Compound; Space group; Method; Estimated band gap [eV]
Ba3Nb2VAgO11; P-1; an ML model of an optimally tuned hybrid; 4.08